Neural-network predictions for real and hypothetical materials (not calculations):

ML-r2SCANh run on Na3Ga3W2O12 (space group Ia-3d) finished: ε_∞ = 3.66
ML-DFT-HSE06 run on AgGaSeS (space group Pm) finished: ε_∞ = 6.26
ML-DFT-r2SCAN run on AlSbTe6P4 (space group P21/m) finished: ε_∞ (r2SCAN) = 14.5
ML-DFT-HSE06 run on LiMgTiW2O8 (space group P21/m) finished: ε_∞ = 5.55
ML-DFT-HSE06 run on FeCl2 (space group C2/m) finished: ε_∞ = 3.34
ML-DFT-r2SCAN run on Ac4Hf2Be3SnO15 (space group P1) finished: ε_∞ = 4.15
ML-DFT-HSE06 run on Co2VO3 (space group P-3m1) finished: ε_∞ = 6.49
ML-DFT-r2SCAN run on Na(C2H5O2N)(NO3) (space group Cc) finished: ε_∞ = 2.34
ML-DFT-r2SCAN run on Ho2Be2GeO7 (space group P-421m) finished: ε_∞ (r2SCAN) = 3.53
ML-DFT-HSE06 run on CaAcZnO3Cl (space group P4/nmm) finished: ε_∞ = 3.68
ML-DFT-r2SCAN run on NaHf2Bi6As3O21 (space group P21/c) finished: ε_∞ (r2SCAN) = 4.95
ML-r2SCAN and r2SCAN+rVV10 run on TaCu3HgTe3S3 (space group R3m) finished: ε_∞ = 8.5
ML-r2SCAN and r2SCAN+rVV10 run on Cs2MnPd3S6 (space group R-3) finished: ε_∞ = 9.7
ML-DFT-HSE06 run on Na4LiVW4O17 (space group C2/c) finished: ε_∞ = 3.19
ML-DFT-r2SCAN run on ScTa3O6 (space group Cmcm) finished: ε_∞ = 8.3
ML-DFT-HSE06 run on FeRuO4 (space group P21/c) finished: ε_∞ = 10.0
ML-r2SCAN and r2SCAN+rVV10 run on C14H17ClN2OS2 (space group P-1) finished: ε_∞ = 3.05
ML-DFT-r2SCAN run on YMo2SbO9 (space group C2/c) finished: ε_∞ = 3.77
ML-DFT-HSE06 run on K2TeO4 (space group P4122) finished: ε_∞ = 2.72
ML-r2SCAN+rVV10 and HSE06 run on ScCu3O2(SeO3)2Br (space group Pmmn) finished: ε_∞ = 4.03
ML-DFT-r2SCAN run on K2Na2GeP3 (space group Cm) finished: ε_∞ (r2SCAN) = 5.82
ML-DFT-r2SCAN run on ZnTeSe4 (space group Pna21) finished: ε_∞ (r2SCAN) = 9.0
ML-DFT-HSE06 run on C13H14N4O3S (space group P-1) finished: ε_∞ = 2.96
ML-r2SCAN and r2SCAN+rVV10 run on Ga3SbTeS2 (space group R3c) finished: ε_∞ = 8.8
ML-DFT-r2SCAN run on Ba2SeBr2 (space group Immm) finished: ε_∞ (r2SCAN) = 3.47
ML-DFT-r2SCAN run on CTiO4 (space group P212121) finished: ε_∞ = 4.16
ML-DFT-r2SCAN run on Nd2AsPSe8 (space group P2) finished: ε_∞ = 7.64
ML-DFT-r2SCAN run on ZrTcO4 (space group P2/c) finished: ε_∞ = 6.78
ML-DFT-r2SCAN run on Sr6Ho2ZrAl4O17 (space group P2/c) finished: ε_∞ (r2SCAN) = 3.38
ML-DFT-r2SCAN run on Li3Cu3As2S8 (space group P-4) finished: ε_∞ = 7.28
ML-DFT-HSE06 run on Ag2Gd2Ti3O10 (space group P1) finished: ε_∞ = 4.95
ML-DFT-HSE06 run on C7H6ClNO2 (space group P-1) finished: ε_∞ = 2.96